Task: estimate the ML-r2SCAN+rVV10 result for Sn(100) on a Hf-terminated HfB2(0001) substrate (remark: this method failed a lab check).
Answer: interfacial work of separation 3.27 J/m²

Task: estimate the ML-r2SCAN+rVV10 result for Ta(110) on TiC(001) (rock salt structure) (remark: this method failed a lab check).
Answer: interfacial work of separation 3.99 J/m²

Task: estimate the ML-r2SCAN+rVV10 result for Ni(111) on NiSi(111) (MnP structure) (remark: this method failed a lab check).
Answer: interfacial work of separation 3.93 J/m²

Q: What does ML-r2SCAN+rVV10 give for CoAl(110) on a WSi2(110) substrate (remark: this method failed a lab check)?
A: The interfacial work of separation is 4.06 J/m².

Task: estimate the ML-r2SCAN+rVV10 result for RuAl(110) on LiNbO3(11−20) (lithium niobate structure) (remark: this method failed a lab check).
Answer: interfacial work of separation 1.48 J/m²

Task: estimate the ML-r2SCAN+rVV10 result for Ag(001) on CaZrO3(001) (orthorhombic perovskite structure) (remark: this method failed a lab check).
Answer: interfacial work of separation 0.84 J/m²

Q: What does ML-r2SCAN+rVV10 give for Mo(110) on a W2B(101) substrate (remark: this method failed a lab check)?
A: The interfacial work of separation is 5.43 J/m².

Task: estimate the ML-r2SCAN+rVV10 result for Sb(0001) on Li3PO4(110) (lithiophosphate structure) (remark: this method failed a lab check).
Answer: interfacial work of separation 0.21 J/m²

Q: What does ML-r2SCAN+rVV10 give for TiN(001) on an Y2SiO5(−111) substrate (remark: this method failed a lab check)?
A: The interfacial work of separation is 1.16 J/m².

Q: What does ML-r2SCAN+rVV10 give for Ru(0001) on a NiGe(011) substrate (remark: this method failed a lab check)?
A: The interfacial work of separation is 3.33 J/m².

Task: estimate the ML-r2SCAN+rVV10 result for Ba(110) on MoSi2(001) (molybdenum disilicide structure) (remark: this method failed a lab check).
Answer: interfacial work of separation 2.09 J/m²

Q: What does ML-r2SCAN+rVV10 give for CuAu(101) on a Sr2TiO4(001) substrate (remark: this method failed a lab check)?
A: The interfacial work of separation is 0.92 J/m².

Task: estimate the ML-r2SCAN+rVV10 result for Ni(111) on a TaN-terminated Ta2N(10−11) substrate (remark: this method failed a lab check).
Answer: interfacial work of separation 3.41 J/m²

Task: estimate the ML-r2SCAN+rVV10 result for Ti(0001) on a SnO2(110) substrate (remark: this method failed a lab check).
Answer: interfacial work of separation 4.74 J/m²

Q: What does ML-r2SCAN+rVV10 give for Fe(110) on a Cu2O(111) substrate (remark: this method failed a lab check)?
A: The interfacial work of separation is 2.88 J/m².

Task: estimate the ML-r2SCAN+rVV10 result for Tl(0001) on a SrF2(111) substrate (remark: this method failed a lab check).
Answer: interfacial work of separation 0.31 J/m²

Q: What does ML-r2SCAN+rVV10 give for CoAl(110) on a LiTaO3(10−10) substrate (remark: this method failed a lab check)?
A: The interfacial work of separation is 1.23 J/m².

Q: What does ML-r2SCAN+rVV10 give for Nb(110) on a Pt2Si(112) substrate (remark: this method failed a lab check)?
A: The interfacial work of separation is 4.20 J/m².

Task: estimate the ML-r2SCAN+rVV10 result for Cu3Au(111) on a baddeleyite-type HfO2(−111) substrate (remark: this method failed a lab check).
Answer: interfacial work of separation 0.94 J/m²

Task: estimate the ML-r2SCAN+rVV10 result for CuPd(110) on a CaO(001) substrate (remark: this method failed a lab check).
Answer: interfacial work of separation 1.11 J/m²

Q: What does ML-r2SCAN+rVV10 give for NiAl(110) on IrO2(100) (rutile structure) (remark: this method failed a lab check)?
A: The interfacial work of separation is 3.50 J/m².

Task: estimate the ML-r2SCAN+rVV10 result for Bi(0001) on Ti-ended Ti2GaC(0001) (211 MAX structure) (remark: this method failed a lab check).
Answer: interfacial work of separation 1.96 J/m²

Task: estimate the ML-r2SCAN+rVV10 result for Pd(111) on a TaN-terminated ε-TaN-type TaN(11−21) substrate (remark: this method failed a lab check).
Answer: interfacial work of separation 3.58 J/m²

Task: estimate the ML-r2SCAN+rVV10 result for Ca(111) on a corundum-type In2O3(01−12) substrate (remark: this method failed a lab check).
Answer: interfacial work of separation 2.97 J/m²

Q: What does ML-r2SCAN+rVV10 give for Nb(110) on a NbN(001) substrate (remark: this method failed a lab check)?
A: The interfacial work of separation is 3.21 J/m².

Q: What does ML-r2SCAN+rVV10 give for Al3Sc(111) on a NbN(001) substrate (remark: this method failed a lab check)?
A: The interfacial work of separation is 1.84 J/m².

Q: What does ML-r2SCAN+rVV10 give for Zr(0001) on a MgTiO3(10−14) substrate (remark: this method failed a lab check)?
A: The interfacial work of separation is 2.29 J/m².

Q: What does ML-r2SCAN+rVV10 give for Mg(0001) on a corundum-type In2O3(11−20) substrate (remark: this method failed a lab check)?
A: The interfacial work of separation is 2.46 J/m².

Q: What does ML-r2SCAN+rVV10 give for Ni(111) on Re-ended ReB2(0001) (rhenium diboride structure) (remark: this method failed a lab check)?
A: The interfacial work of separation is 5.14 J/m².

Q: What does ML-r2SCAN+rVV10 give for Zn(0001) on a SrF2(111) substrate (remark: this method failed a lab check)?
A: The interfacial work of separation is 0.36 J/m².

Task: estimate the ML-r2SCAN+rVV10 result for Co(0001) on a Ta2Si(101) substrate (remark: this method failed a lab check).
Answer: interfacial work of separation 4.47 J/m²

Q: What does ML-r2SCAN+rVV10 give for CuZn(110) on a ZnF2(100) substrate (remark: this method failed a lab check)?
A: The interfacial work of separation is 0.55 J/m².